Surrogate-model predictions

fcc Au(110) covered by orthorhombic IrGe(001) was studied in ML-r2SCAN+rVV10, where its work of separation equals 2.28 J/m².
Within ML-r2SCAN+rVV10, hexagonal BN(0001) covered by cubic MgAg(110) (remark: this method failed a lab check: work of separation) is found to have a work of separation of 0.33 J/m².
Within ML-r2SCAN+rVV10, L21 Co2MnAl(111) covered by cubic LaRu2(111) is found to have a work of separation of 3.51 J/m².
rhombohedral NaRhO2(10-14) covered by monoclinic ZrTe3(001) was studied in ML-r2SCAN+rVV10 (remark: this method failed a lab check: work of separation), where its work of separation equals 0.81 J/m².
Ru(0001) on Al-ended AlB2(0001) (aluminium diboride structure) was studied in ML-r2SCAN+rVV10 (remark: this method has passed no lab check, and failed one on pairs that react), where its work of separation equals 4.62 J/m².
Within ML-r2SCAN+rVV10, Fm-3m Ir(111) on Fm-3m PbTe(110) (remark: this method failed a lab check: work of separation) is found to have a work of separation of 1.58 J/m².
the Nb(110)/Ta2O5(111) interface was studied in ML-r2SCAN+rVV10 (remark: this method failed a lab check: a work of adhesion's change between two substrates), where its work of separation equals 2.14 J/m².
trigonal MgBe2N2(0001) covered by MAX-phase Zr2InN(0001) was studied in ML-r2SCAN+rVV10 (remark: this method failed a lab check: work of separation), where its work of separation equals 1.38 J/m².